Estimates for ideal, clean interfaces

Crystal	Method	Remark	Work of separation [J/m²]
cubic Ca(100) grown on cubic Cu3TaSe4(100)	estimated r2SCAN+rVV10	this method failed a lab check: work of separation	1.7
tetragonal CoSn2(100) grown on hexagonal ZnO(0001)A	estimated r2SCAN+rVV10	this method failed a lab check: work of separation	1.8
orthorhombic RuB2(110) grown on cubic CdTe(110)	estimated r2SCAN+rVV10	this method failed a lab check: work of separation	1.1
cubic Li2Te(111) grown on tetragonal AlGaAs2(001) [zincblende (100)]	estimated r2SCAN+rVV10	-	0.6
B3 BeTe(110) grown on cubic La2O3(110)	estimated r2SCAN+rVV10	-	1.7
P63/mmc ScTe(10-13) on Fm-3m Al(100)	estimated r2SCAN+rVV10	-	1.7
tetragonal NbRu(101) grown on hexagonal ScB2(11-20)	estimated r2SCAN+rVV10	-	4.4
cubic LaMg(110) grown on orthorhombic Ca2SnO4(101)	estimated r2SCAN+rVV10	this method failed a lab check: work of separation	2.2
MgCu2-type ScNi2(110) grown on rutile-type RuO2(110)	estimated r2SCAN+rVV10	-	4.3
hexagonal Si3N4(10-10) grown on rhombohedral LaCuO2(01-12)	estimated r2SCAN+rVV10	-	1.8
body-centered cubic Ta(110) grown on cubic Rb2O(111)	estimated r2SCAN+rVV10	this method failed a lab check: work of separation	0.5
orthorhombic Ba3P4(010) grown on rhombohedral CaSnF6(01-12)	estimated r2SCAN+rVV10	-	0.9